# Properties predicted by machine learning for materials that may not exist (not simulated directly)

| Formula | Symmetry | Functional | Remark | Result |
|---|---|---|---|---|
| amorphous SiO2/HfO2 with an oxide layer of 75% Ho and 25% Nb | - | ML-r2SCAN | a learned potential made the glass; this method failed a lab check; the HfO2 is largely crystalline | Vt shift -0.228 V |
| C16H14O2S | No. 2 | ML-r²SCAN+rVV10 | - | incompressibility 11.8 GPa |
| Cs2Al(SO4)F3 | No. 60 | ML-r2SCAN | without LO-TO splitting | highest-frequency Γ mode without LO–TO splitting 1230 cm⁻¹ |
| amorphous silicon aluminum oxynitride (Si0.52Al0.48O1.237N0.349) | - | ML-r²SCAN+rVV10 | a learned potential made the glass | formation energy per atom (E_form) -2.59 eV/atom |